# Learned estimates of DFT results for possibly hypothetical materials

We ran ML-DFT-r2SCAN on TlPd2TiO5 (Imma) and found that its imaginary part of the interband dielectric function at 0.5 eV is 3.12. We ran ML-DFT-r2SCAN on Ba2CuAg3Sn4 (P-4m2) and found that its imaginary part of the interband dielectric function at 0.5 eV is 56.